Right, the ML-estimated ΔH_f of NiZn4Al is -0.26 eV atom⁻¹.
Right, the ML-estimated ΔH_f of Hf5In3 is -0.32 eV atom⁻¹.
Right, the ML-estimated ΔH_f of HfCo5 is -0.19 eV atom⁻¹.
Right, the ML-estimated ΔH_f of AgErCs2Cl6 is -2.20 eV atom⁻¹.